1. AlPd6AuSe12 (No. 149): ML-r2SCAN+rVV10 predicted band-gap energy 0.00 eV
2. glassy (Bi2O3)0.739(PbO)0.261: ML-r2SCAN with HSE06's shift (remark: a learned potential made the glass; this method failed a lab check) predicted optical gap E_opt from Tauc extrapolation 2.88 eV
3. Ge3O2(TeO3) (No. 36): ML-r2SCAN and r2SCAN+rVV10 high-frequency dielectric constant 3.76
4. AlCa2V2N3 (10-10) surface (No. 194): ML-r2SCAN DFT-r2SCAN H2O adsorption energy -0.86 eV
5. NbZnAlSi (112) surface (No. 129): ML-r2SCAN work function φ 4.38 eV
6. As(0001)–ML PdS2 interface: ML-r2SCAN+rVV10 with HSE06 band edges (remark: this method failed a lab check) Ec − EF at the interface 0.55 eV
7. NbAu4Zn (Cmme): ML-r2SCAN ΔHf -0.14 eV/atom
8. Ca4HfPdS4O4 (No. 11): ML-r2SCAN mh 1.01 m₀
9. Ti on SiGe(001): ML-r2SCAN with HSE06 band edges (remark: this method failed a lab check) Ec − EF at the interface 0.46 eV
10. Y7RhO12 (111) surface (No. 15): ML-r2SCAN ionisation energy 4.52 eV
11. K2AlSe2F (No. 10): ML-r2SCAN predicted band-gap energy 3.34 eV
12. LiAl2NbO6 (R3): ML-r2SCAN shear modulus μ 103 GPa